| crystal | symmetry | system | method | remark | result |
|---|---|---|---|---|---|
| interface between CuAu(101) and Zr-terminated SrZrO3(010) | - | - | ML-r2SCAN+rVV10 | this method failed a lab check | ideal work of separation 1.10 J m-2 |
| orthorhombic AlLiMgSb2Se2Te | Pmn2_1 | - | ML-r2SCAN+rVV10 | - | isotopically pure average lattice thermal conductivity at 300 K (r2SCAN, BTE) 5.4 W/m·K |
| Fe3Si/a-HfO2 gate stack | - | - | ML-DFT-r2SCAN | a learned potential made the glass | unrelaxed interfacial separation energy per unit area 1.81 J m-2 |
| tetragonal As2CrSnSr(001) surface | I-42m | - | ML-DFT-PBEsol | - | γ_surf 0.63 J m-2 |
| tetragonal InGaP2(100) [zincblende (110)] on hexagonal ZnS(10-10) [4H polytype] | - | - | ML-r2SCAN+rVV10 | this method failed a lab check | ideal work of separation 0.75 J m-2 |
| interface between PdSn3 and Si(111) | - | - | ML-DFT-r2SCAN | - | γ_int 0.55 J m-2 |
| rutile RuO2(101)/cuprite Cu2O(111) interface | - | - | ML-r2SCAN+rVV10 with HSE06 band edges | this method failed a lab check | φ_Bn 1.11 eV |
| orthorhombic NaO4PbSc | Pmc2_1 | - | ML-DFT-r2SCAN | - | ε_∞ 4.48 |
| Sn in Ru at 800 K | - | - | ML-DFT-r2SCAN | - | Gibbs free energy of grain boundary segregation -0.69 eV |
| interface between TiN(001) and layered boron nitride-type BN(0001) | - | - | ML-r2SCAN+rVV10 with HSE06 band edges | - | φ_Bn 1.50 eV |
| monoclinic Al2CdSSbSe | Pm | - | ML-r2SCANh | - | formation energy per atom -0.66 eV per atom |
| orthorhombic CoSnTi(001) surface | Pnma | - | ML-DFT-r2SCAN | - | WF 4.18 eV |
| 1L PtSe2 contacted by Os(10-10) | - | - | ML-r2SCAN+rVV10 | - | unrelaxed separation energy per unit area 2.44 J m-2 |
| orthorhombic AlKO6Se2 | Pnma | T = 300 K | ML-DFT-r2SCAN | - | κ_lat without phonon-isotope scattering 2.37 W/m·K |
| monoclinic Ga8Mg3Sr3 | C2/m | - | ML-DFT-r2SCAN | - | plasma energy 3.56 eV |
| Cu2Au3In3 | P-62m | (0001) surface | ML-RPBE | - | γ_surf 0.46 J m-2 |